Surrogate-model predictions for materials that may not exist (not calculations).

ML-r2SCAN+rVV10 run on RuB₂(100) with a V₃B₄(001) overlayer, fit 4 finished: contact potential = -1.01 eV
ML-r2SCAN+rVV10 run on Fm-3m ZrN(100) on Pm-3m ZrRh3(111) finished: contact potential = -2.46 eV